| Compound | Symmetry | Functional | Photon energy at which the direct absorption coefficient reaches 1 μm⁻¹ [eV] |
|---|---|---|---|
| O3 Rb2 Sc1 | Cmcm | ML-r2SCAN+rVV10 shifted to the HSE06 gap | 3.04 |
| Co3 Fe1 K1 Mn3 O12 | Pnnm | ML-r2SCAN+U shifted to the HSE06 gap | 2.42 |
| Ag1 Rb2 Se4 U1 | Cmm2 | ML-r2SCAN+rVV10 shifted to the HSE06 gap | 1.47 |
| B2 Br2 O3 Sn1 | P31m | ML-r2SCAN shifted to the HSE06 gap | 4.82 |
| KAg(PO3)2 | P21/c | ML-r2SCAN shifted to the HSE06 gap | 5.61 |
| Mg1 O6 Si2 Sn1 | C2/c | ML-r2SCAN shifted to the HSE06 gap | 4.32 |
| Ba9 In2 Mg2 O16 Sr3 | P2 | ML-r2SCAN shifted to the HSE06 gap | 2.47 |
| RbTl4Cd3Ag5Cl16 | Cccm | ML-r2SCAN+rVV10 shifted to the HSE06 gap | 3.98 |
| C4Li6SeO6 | P21/c | ML-r2SCAN+rVV10 shifted to the HSE06 gap | 3.93 |
| Ce7 O24 Pa2 Pt2 Y2 | Cm | ML-r2SCAN shifted to the HSE06 gap | 2.07 |
| C₉H₁₈FNO₂ | P2₁ | ML-r2SCAN+rVV10 shifted to the HSE06 gap | 7.19 |
| C₇H₁₃Cl₂Mo₂NO₆ | P1̄ | ML-r2SCAN+rVV10 shifted to the HSE06 gap | 3.23 |